Surrogate-model predictions

estimated r2SCAN+rVV10 predicts that monoclinic molybdenum dioxide (010) with a hexagonal yttrium diboride (10-10) overlayer has an ideal work of separation (W_sep) of 3.4 J m-2. estimated r2SCAN+rVV10 gives orthorhombic Na2PtO2(011) with a trigonal Mg3Nb6O11(0001) overlayer an ideal work of separation (W_sep) of 1.33 J m-2. estimated r2SCAN+rVV10 predicts that Pm-3m ScPt3(100) on Fd-3m LaMg2(100) has an ideal work of separation (W_sep) of 3.72 J m-2. estimated r2SCAN+rVV10 gives trigonal barium zincate (10-12) with a cubic scandium trialuminide (110) overlayer (remark: this method failed a lab check: work of separation) an ideal work of separation (W_sep) of 2.28 J m-2. estimated r2SCAN+rVV10 gives Im-3m Li(100) on I4/mcm Co2B(110) an ideal work of separation (W_sep) of 2.93 J m-2. estimated r2SCAN+rVV10 gives Pm-3m PrB6(111) on Fm-3m Al(100) an ideal work of separation (W_sep) of 1.44 J m-2. estimated r2SCAN+rVV10 predicts that silica(100) (P41212) with a CuAu-type NbIr(101) overlayer (remark: this method failed a lab check: work of separation) has an ideal work of separation (W_sep) of 2.87 J m-2. estimated r2SCAN+rVV10 gives Fm-3m K2PtCl6(110) on Pbam Pb3O4(100) an ideal work of separation (W_sep) of 0.32 J m-2. estimated r2SCAN+rVV10 predicts that Im-3m Mo(111) on I-42m Cu2HgGeS4(001) (remark: this method failed a lab check: work of separation) has an ideal work of separation (W_sep) of 3.18 J m-2. estimated r2SCAN+rVV10 gives rutile-type iridium oxide (101) with a tetragonal CoPt(001) overlayer an ideal work of separation (W_sep) of 3.69 J m-2. estimated r2SCAN+rVV10 gives platinum(111)/Zr-terminated calcium zirconate (010) (remark: this method failed a lab check: a work of adhesion's change between two substrates) a separation work of 1.49 J m-2. estimated r2SCAN+rVV10 predicts that hexagonal lanthanum fluoride selenide (10-12) with a hexagonal SrPd5(10-10) overlayer (remark: this method failed a lab check: work of separation) has an ideal work of separation (W_sep) of 1.8 J m-2. estimated r2SCAN+rVV10 gives tetragonal copper gallium sulfide (101) with a tetragonal copper aluminum disulfide (101) overlayer an ideal work of separation (W_sep) of 1.77 J m-2. estimated r2SCAN+rVV10 gives Pm-3m Ti3AlN(110) on P6/mmm VB2(10-12) an ideal work of separation (W_sep) of 5.11 J m-2. estimated r2SCAN+rVV10 gives nickel monoaluminide (110)/yttrium phosphate (100) (remark: this method failed a lab check: a work of adhesion's change between two substrates) a separation work of 0.71 J m-2. estimated r2SCAN+rVV10 predicts that hexagonal Ta5N6(0001) with a hexagonal Ti2GaC(0001) overlayer has an ideal work of separation (W_sep) of 2.71 J m-2. estimated r2SCAN+rVV10 predicts that yttrium(0001)/zinc gallate (001) (remark: this method failed a lab check: a work of adhesion's change between two substrates) has a separation work of 2.48 J m-2. estimated r2SCAN+rVV10 predicts that cerium(111)/ZrO2-terminated barium zirconate (001) (remark: this method failed a lab check: a work of adhesion's change between two substrates) has a separation work of 1.58 J m-2. estimated r2SCAN+rVV10 gives cubic holmium monotelluride (100) with a tetragonal indium bismuthide (001) overlayer an ideal work of separation (W_sep) of 0.7 J m-2. estimated r2SCAN+rVV10 gives rhombohedral antimony(0001) with a C49 hafnium digermanide (010) overlayer an ideal work of separation (W_sep) of 1.11 J m-2. estimated r2SCAN+rVV10 predicts that AlB2-type ytterbium disilicide (10-11) with a trigonal discandium carbide (0001) overlayer has an ideal work of separation (W_sep) of 2.2 J m-2. estimated r2SCAN+rVV10 gives tetragonal Nb5Te4(110) with an orthorhombic BaAg2(011) overlayer an ideal work of separation (W_sep) of 0.87 J m-2. estimated r2SCAN+rVV10 predicts that rhombohedral RbHoSe2(10-14) with a monoclinic ditellurium pentoxide (10-1) overlayer has an ideal work of separation (W_sep) of 0.93 J m-2. estimated r2SCAN+rVV10 predicts that trigonal tellurium(10-10) with an orthorhombic zinc orthostannate (100) [spinel (110)] overlayer has an ideal work of separation (W_sep) of 0.71 J m-2.